Estimates, from a fitted model

# ML-estimated a lattice parameter [ångströms]; ML-estimated Debye temperature [K]; ML-estimated mean atomic volume [Å³]; ML-estimated energy of formation [eV/atom]
Na0.47Ho0.47Ba0.06Ti0.99N0.01O3 (R3c, No. 161) 5.904 555 11.35 -3.31
Ga0.9Sn0.1Pd (P2_13, No. 198) 6.83 301 15.32 -0.63
O3P6Re4 (F-43m) 7.58 376 14.44 -0.83
SrLi4S3F12 (Im-3m) 8.93 317 13.68 -2.60
As6Ge3O25Si2 (P-31c, No. 163) 6.42 462 12.91 -1.80
Pr0.05Sr0.95Co2Al9 (P6/mmm, No. 191) 8.13 469 17.59 -0.35
Tb2Ru2O7 (Fd-3m) 10.55 477 11.98 -2.50
Au0.32Pd0.68Te2 (P-3m1, No. 164) 4.101 192 24.9 -0.23
Al7Hf6Mo5 (P6_3/mmc, No. 194) 6.74 337 17.30 -0.42
GePtTm4 (F-43m, No. 216) 10.25 217 24.1 -0.91
Mn3InN0.7524P0.0076 (Pm-3m) 3.995 348 13.32 -0.26
Co0.3Ni2.7Si2S2 (R-3m) 6.39 399 13.57 -0.50
SmP0.9Ta0.1Se4 (I4_1/acd, No. 142) 11.94 197 26.8 -1.02
K3MoO8 (I-42m, No. 121) 6.77 284 15.03 -1.37
Co3Sn1.7In0.3S2 (R-3m, No. 166) 5.515 338 15.75 -0.38
Nb3Ti0.9Co0.1 (Pm-3n, No. 223) 4.909 282 17.70 -0.06
Nb0.85CoSb0.85S0.15 (F-43m) 7.14 349 17.10 -0.42
HNSr (P4/nmm, No. 129) 4.621 330 14.62 -0.76
Sn0.9Ti0.1O2 (P42/mnm) 4.749 570 11.71 -2.10
Gd0.56Ce0.44Cu3 (P6_3/mmc, No. 194) 5.014 236 16.79 -0.17
EuRu2Pb2 (I4/mmm) 4.657 172 22.6 -0.18
AuC6Si4Tb2 (R-3m, No. 166) 5.020 511 12.72 -0.40
Fe1.13Ga1.87O4 (Fd-3m) 8.26 527 10.56 -2.04
Cl6Cs2S (Fm-3m, No. 225) 10.41 150 29.6 -1.24